Formula; Space group; Case; Theory; Remark; Result
triclinic WSi12Sn6; P-1, No. 2; -; ML-DFT-r2SCAN; -; bulk modulus 68 GPa
Ge31Se32S37 glass; -; -; ML-r2SCAN with HSE06's shift; "a learned potential made the glass; this method failed a lab check"; predicted Tauc gap 1.89 eV
tetragonal Sc4Ir3Hg2; I4/mmm, No. 139; -; ML-DFT-r2SCAN; -; resistivity at 300 K 17.4 μΩ cm
orthorhombic lanthanum scandate; Pnma, No. 62; -; ML-r2SCAN+rVV10; without LO-TO splitting; top optical phonon 679 cm⁻¹
orthorhombic AgCd2BO4; Ima2, No. 46; -; ML-HSE06 with spin-orbit coupling; -; predicted band gap 1.27 eV
monoclinic Mg3Ta2Mo; P21/m, No. 11; (102) slab; ML-DFT-r2SCAN; -; surface energy 1.40 J/m²
orthorhombic CaBr2 (100) on a cubic BaSnO3 (100) substrate, coincidence cell 2; -; -; ML-r2SCAN+rVV10 with HSE06 band edges; -; valence offset (film less substrate) 0.61 eV
hexagonal Nd2Ge3O9; P63/m, No. 176; (10-10) slab, from the bulk band edges; ML-DFT-HSE06; 4f levels left out; ionization potential 8.14 eV
rhombohedral CaCN2 (11-20) with an orthorhombic Ga (100) overlayer; -; -; ML-r2SCAN+rVV10; this method failed a lab check; work of separation 0.65 J/m²
a-Si0.8Al0.2O1.9/single-layer WSe2 stack; -; -; ML-r2SCAN with hybrid band edges; "a learned potential made the glass; this method failed a lab check"; electron barrier 2.09 eV
orthorhombic Zn2ScS2(BS3); Pbam, No. 55; (111) slab; ML-DFT-r2SCAN; -; ionization potential 6.07 eV
a-SiO2/(Ga,Nb)Ox/a-HfO2 (interlayer with Ga:Nb = 50:50 and 10.9×10¹⁴ cations cm⁻²); -; -; ML-DFT-r2SCAN; "a learned potential made the glass; this method failed a lab check; the HfO2 is largely crystalline"; threshold shift 0.001 V
tetragonal AgCuHgSnSe4; I-4, No. 82; (213) slab; ML-r2SCAN+rVV10; -; surface energy 0.50 J/m²
cubic Ti5Zn8Ga3; Pm-3m, No. 221; -; ML-DFT-PBEsol; -; energy of formation -0.29 eV per atom
Ra2VN3; Cmce; (010) surface; ML-DFT-r2SCAN; -; ionization potential 1.78 eV
rhombohedral Ag12SnTe8Au2; R-3m, No. 166; -; ML-r2SCAN+rVV10; -; predicted band gap 0.00 eV
monoclinic copper germanium sulfide; Cc, No. 9; hydrogen interstitial; an ML model of the study of a defect (r2SCAN, against HSE06's band edges); further charges may be stable; defect's formation energy in mid-gap, under the growth that favours it 1.68 eV
junction between β-Al0.25In0.25Ga1.5O3 and β-Al1.25In0.5Ga0.25O3 on a (001) β-Al1.25In0.5Ga0.25O3 substrate; -; -; an ML model of a dielectric-dependent hybrid + spin-orbit coupling; this method failed a lab check; hole barrier from the first layer into the second 0.17 eV
tetragonal LaNiGe3; I4mm, No. 107; -; ML-DFT-r2SCAN; -; resistivity at 300 K 21.5 μΩ cm
monoclinic PtSnO4(CO2); P2/m, No. 10; -; ML-G0W0 with spin-orbit coupling; -; predicted band gap 2.78 eV
tetragonal CuInSnSe4; I-4, No. 82; beryllium interstitial; an ML model of the study of a defect (r2SCAN, against HSE06's band edges); further charges may be stable; defect's formation energy in mid-gap, under the growth that favours it 1.49 eV
KNa11Rh6F36; P321; -; ML-DFT-r2SCAN; -; energy of formation -2.37 eV per atom
Pt3Sn(111) on TiSi2(111) (C49 structure); -; -; ML-r2SCAN+rVV10; this method failed a lab check; work of separation 3.06 J/m²
cubic Mn3AuTe2; I4132, No. 214; -; ML-HSE06 with spin-orbit coupling; -; predicted band gap 0.62 eV
cubic Ba2LaAuO6; Fm-3m, No. 225; -; ML-r2SCAN and HSE06; -; electronic permittivity 4.85
YSe on AlAs(001); -; -; ML-DFT-r2SCAN; -; interface energy 0.03 J/m²
SrCo2O3; Immm; neutral O vacancy, O-rich; ML-DFT-r2SCAN; -; defect formation energy 4.18 eV
monoclinic NaSrBa2GeBi; P21/m, No. 11; -; ML-r2SCAN+rVV10; -; bulk modulus 26.4 GPa
amorphous As71La29 oxynitride with 31% N; -; -; ML-DFT-HSE06; a learned potential made the glass; predicted gap with tail states 3.58 eV
rhombohedral RbLuS2 (0001) with a cubic MgPd (110) overlayer, coincidence cell 2; -; -; ML-r2SCAN+rVV10; this method failed a lab check; work of separation 0.32 J/m²
Fe7CrW12O48; R3; -; ML-r2SCAN+U; -; mean electron mass 23.6 electron masses
As4O7; P-1; (112) surface; ML-DFT-r2SCAN; -; ionization potential 6.81 eV